Estimated by a model fitted to DFT

[ML-HSE06] monoclinic HfO2, interstitial F atom as a nearest neighbour of one Te atom in place of a host O atom: fixed-charge binding energy (q = +5) = 2.76 eV
[ML-predicted HSE06] bixbyite Sc2O3, one Be atom in an interstitial position directly beside the La_Sc substitutional defect (remark: shallow levels aren't counted): location of ε(+2/0) above the valence band edge = 4.55 eV
[estimated HSE06] β-Ga2O3, interstitially diffusing Cr with charge +4: activation energy for migration = 1.18 eV
[surrogate HSE06] θ-Al2O3 [C2/m], K replacing an Al atom next to Si on the Al site (remark: shallow levels aren't counted): E(+1/0) − E_VBM = 1.22 eV
[estimated HSE06] 4H-SiC [P63mc], O in place of one C atom paired with Te at a Si site (remark: shallow levels aren't counted): transition level for +2/+1 relative to the VBM = 2.18 eV
[ML-predicted HSE06] cubic Y2O3, Sr replacing an Y atom beside Ca at an Y site (remark: shallow levels aren't counted): thermodynamic charge transition level (+1/0) from the valence band = 0.48 eV
[ML-HSE06] ZrO2 [P42/nmc], tellurium hopping via vacancies, tetragonal, on O's site, paired with a vacancy of O, charge 0: long-range migration barrier = 3.25 eV
[ML-predicted HSE06] diamond-cubic Ge [Fd-3m], nearest-neighbour pair of an extra Fe atom between lattice sites and the Cu_i defect: fixed-charge binding energy (q = +2) = -0.04 eV
[ML-estimated HSE06] α-GaN, Cu interstitial immediately neighbouring the N_i defect: pair binding energy (Cu_i(+1) + N_i(-1) → Cu_i–N_i(0)) = 1.64 eV
[ML-estimated HSE06] anatase TiO2, substitutional Ag on the Ti sublattice paired with a Be atom occupying a Ti site: neutral binding energy = 1.15 eV
[surrogate HSE06] rutile GeO2, nearest-neighbour configuration of Sr substituting for Ge and N on the O sublattice: binding energy associated with N_O(0) + Sr_Ge(-1) → N_O–Sr_Ge(-1) = 0.39 eV
[surrogate HSE06] β-Si3N4, Mg_Si-Sn_Si complex: binding energy with pair and constituents neutral = 0.33 eV
[ML-estimated HSE06] wurtzite BeO, nearest-neighbour configuration of a single Co interstitial and an extra Cl atom between lattice sites (remark: shallow levels aren't counted): transition level above valence band (+4/+3) = 0.27 eV
[ML-estimated HSE06] fluorite CaF2, Hf on Ca's site next to N on F's site: neutral complex dissociation energy = 9.75 eV
[ML-HSE06] wurtzite ZnO, Na substituting for Zn and Se at a site normally held by O side by side: energy lowering upon pairing, Na_Zn(-1) + Se_O(+2) + 3 h⁺ → Na_Zn–Se_O(+4) = 3.14 eV
[ML-predicted HSE06] α-quartz SiO2 [P3221], Be-on-Si substitution and the N_O substitutional defect on neighbouring sites (remark: shallow levels aren't counted): ε(0/-1) measured down from the conduction band edge = 4.63 eV
[ML-hybrid DFT (HSE06)] Si, defect pair of a F interstitial defect and a vanadium interstitial defect (remark: shallow levels aren't counted): E_CBM - E(+1/0) = 0.47 eV
[ML-estimated HSE06] rhombohedral LaAlO3, C on O's site next to interstitial Ni: energy lowering upon pairing, C_O(+1) + Ni_i(+1) → C_O–Ni_i(+2) = 1.38 eV
[ML-estimated r2SCAN] Ti [P63/mmc], Mn migration by the vacancy mechanism, hcp, on Ti's site, paired with a vacancy of Ti: hopping barrier for long-range diffusion = 0.7 eV
[ML-HSE06] crystalline InGaZnO4, with Ga and Zn ordered in rows, complex of Fe at a Zn site and a Mg atom occupying a Zn site: energy lowering upon pairing, Fe_Zn(+1) + Mg_Zn(0) → Fe_Zn–Mg_Zn(+1) = 0.03 eV
[estimated HSE06] zinc-blende GaAs, vacant As site beside Zr substituting for Ga (remark: shallow levels aren't counted): ε(+2/0) above the valence band maximum = 0.43 eV
[ML-predicted HSE06] C [Fd-3m], nearest-neighbour pair of a single Fe interstitial and one Ti atom in place of a host C atom (remark: shallow levels aren't counted): E(+1/0) − E_VBM = 3.01 eV
[estimated HSE06] wurtzite AlN [P63mc], interstitial H next to interstitial N (remark: shallow levels aren't counted): E_C − ε(0/-2) = 1.33 eV